Estimates for ideal, clean interfaces

Fm-3m La(110) on P63/mmc Ru(10-11)
functional: estimated r2SCAN+rVV10
work of separation: 3.71 J/m²

Ge2As2Te5(0001) grown on CaAgP(10-10)
functional: estimated r2SCAN+rVV10
work of separation: 0.94 J/m²

ZnSe(110) grown on cubic SrZrO3(110)
functional: estimated r2SCAN+rVV10
work of separation: 1.2 J/m²

P63/mmc Nb2GaC(0001) on Pm-3m NiAl(110)
functional: estimated r2SCAN+rVV10
work of separation: 4.33 J/m²

Im-3m Ir3Ge7(100) on P-6m2 WN(10-10)
functional: estimated r2SCAN+rVV10
work of separation: 1.42 J/m²

Ni3Si(100) grown on BaSiF6(11-20)
functional: estimated r2SCAN+rVV10
remark: this method failed a lab check: work of separation
work of separation: 0.5 J/m²

ZrS3(001) grown on TcP3(100)
functional: estimated r2SCAN+rVV10
work of separation: 0.28 J/m²

ScAl3(110) grown on YbPd(111)
functional: estimated r2SCAN+rVV10
work of separation: 3.17 J/m²

Ni3Ge(111) grown on ZnSnAs2(110)
functional: estimated r2SCAN+rVV10
remark: this method failed a lab check: work of separation
work of separation: 1.85 J/m²

Pb(111) grown on GaO2H(100)
functional: estimated r2SCAN+rVV10
remark: this method failed a lab check: work of separation
work of separation: 0.4 J/m²

corundum-type In2O3(01−12)–CuAu(101) interface
functional: estimated r2SCAN+rVV10
remark: this method failed a lab check: a work of adhesion's change between two substrates
work of separation: 1.51 J/m²

ScGe2(021) grown on InGaP2(112) [zincblende (110)]
functional: estimated r2SCAN+rVV10
remark: this method failed a lab check: work of separation
work of separation: 1.08 J/m²